Machine-learning estimates, not calculations

ML-estimated HSE06 run on cubic Y2O3 (space group Ia-3), Ta on Y's site next to Zr on Y's site (remark: shallow levels aren't counted) finished: trap level Et − Ev (+/0) = 4.95 eV